Surrogate-model predictions (not simulated directly):

ML-r²SCAN + SOC gives monoclinic Ga$_{2}$SiSeS$_{2}$ (C2/m, #12) a spin splitting of the conduction band of 0 meV. ML-DFT (r2SCAN) gives Ga2AgNb2 (C2/m) a formation energy E$_{f}$ calculated with spin–orbit coupling (SOC) of -0.2 eV/atom. ML-DFT (r2SCAN) gives Ba2CoCuNiAs4Rh (I-4m2) an imaginary part of the interband dielectric function at 1.5 eV of 14. ML-DFT (r2SCAN) predicts that tetragonal La$_{4}$Ag$_{3}$Au (P4/mmm, #123) has an imaginary part of the interband dielectric function at 0.5 eV of 41. ML-DFT (r2SCAN) predicts that trigonal TiTaGeNb (P$\bar{3}$m1, #164) has a lowest of the three principal unscreened plasma energies of 2.5 eV. ML-DFT (r2SCAN) gives trigonal Y$_{2}$Zn$_{2}$InCu (P3$_{2}$21, #154) an imaginary part of the interband dielectric function at 2 eV of 14. ML-DFT (r2SCAN) predicts that monoclinic ScZn$_{5}$ (C2/m, #12) has a spectral extent of optical hyperbolicity of 0.00 eV. ML-DFT (r2SCAN) gives hexagonal LaCuSi$_{3}$ (P$\bar{6}$2m, #189) an imaginary part of the interband dielectric function at 0.5 eV of 62. ML-DFT (r2SCAN) gives W3ReSi8 (P4/mmm) a bulk modulus divided by modulus of rigidity of 1.20. ML-r²SCAN+rVV10 gives MgSnSb (Cm) a stiffness coefficient c$_{44}$ of 19 GPa. ML-r²SCAN+rVV10 gives a neutral O vacancy in WSeO (P-6m2) (O-rich) an unrelaxed defect formation energy of 5.0 eV. ML-DFT (r2SCAN) gives monoclinic Ca$_{2}$Pt$_{4}$Mg$_{3}$Sb (Cm, #8) a lowest plasmon frequency of 12 eV. ML-r²SCAN+U predicts that monoclinic Tl$_{4}$TiSnO$_{6}$ (P2$_{1}$/m, #11) has a widest phononic band gap of 52 1/cm. ML-r²SCAN+rVV10 gives trigonal ordered Ba$_{1.5}$Ca$_{1.5}$TbScS$_{6}$ (P3m1, #156) a vibrational contribution to the free energy at 100 K of 30 meV atom⁻¹. ML-DFT (r2SCAN) gives tetragonal ZrAgGe (I4/mmm, #139) an imaginary part of the interband dielectric function at 2 eV of 18. ML-DFT (r2SCAN) predicts that tetragonal Th$_{3}$YIn$_{4}$ (P4/mmm, #123) has a 400–700 nm absorption cross section per volume of a sphere in water in the small-particle limit of 15 μm²/μm³.